Task: estimate the ML-HSE06 result for monoclinic SrGaInSe4 [P21].
Answer: estimated band gap 2.63 eV

Task: estimate the ML-r²SCAN+D3 result for melt-quenched amorphous Sb6Se55Si39 (remark: a learned potential made the glass).
Answer: formation energy -0.27 eV/atom

Q: What does ML-r²SCAN+rVV10 with HSE06 band edges give for the monoclinic Al2O3 (100)/cubic Si (110) interface, fit 3?
A: The valence offset (film less substrate) is -3.18 eV.

Q: What does ML-r²SCAN give for cubic Am3ZrO [Pm-3m]?
A: The bulk modulus is 60 GPa.

Task: estimate the ML-r²SCAN+rVV10 result for triclinic PbCu2SnSeS3 [P1] (at 300 kelvin).
Answer: isotopically pure lattice thermal conductivity 1.00 W/(m K)

Task: estimate the ML-r²SCAN with HSE06 band edges result for a carbon-for-selenium substitution (C(Se)) in cubic RhSbSe [P213] (remark: further charges may be stable).
Answer: transition level above valence band (0/-1) 0.75 eV

Task: estimate the ML-r²SCAN+rVV10 result for hexagonal Hf3S4 [P63/m].
Answer: formation energy -1.74 eV per atom

Task: estimate the ML-r²SCAN with HSE06 band edges result for Co on Mg's site in MgAl2O4 [Fd-3m] (remark: further charges may be stable).
Answer: transition level above valence band (0/-1) 6.20 eV